Machine-learning estimates, not calculations

Formula  Method  Remark  W_sep [J/m2]
Ba3MgNb2O9(11-20)/LiAlGe(110) stack  ML-r2SCAN+rVV10  -  1.2
LaMg(110)/Ta(110) stack  ML-r2SCAN+rVV10  -  2.61
LiTl(100)/ZrB12(100) stack  ML-r2SCAN+rVV10  -  2.45
film of Fe(110) on Ti-terminated Ti2SC(0001)  ML-r2SCAN+rVV10  this method has passed no lab check, and failed one on pairs that react  4.56